Machine-learning estimates for real and hypothetical materials

Compound, Symmetry, Theory, Remark, Result
amorphous Si80Ba15Zr5 oxide, -, ML-r²SCAN+rVV10, a learned potential made the glass, formation energy -3.1 eV/atom
Ni₄B₃/ZnO(0001) contact, -, ML-r²SCAN with HSE06 band edges, this method failed a lab check, electron barrier -0.3 eV
monoclinic F10 K2 O1 Rb2 Ru2, P2/c, ML-r²SCAN+rVV10, -, hole mass 30 m_e
amorphous Si1O1.45N0.36 on monolayer WSe2, -, ML-r²SCAN with hybrid band edges, a learned potential made the glass; this method failed a lab check, electron barrier 2.1 eV